Surrogate-model predictions

monoclinic hafnium dioxide (P2_1/c), Be-N pair (Be(Hf)–N(O))
functional: estimated HSE06 hybrid DFT
remark: shallow levels aren't counted
(+3/+2) charge transition level above the VBM: 1.48 eV

wurtzite GaN (P63mc), Mn on Ga's site next to interstitial Ni
functional: estimated HSE06 hybrid DFT
remark: shallow levels aren't counted
(0/-1) charge transition level above the VBM: 2.6 eV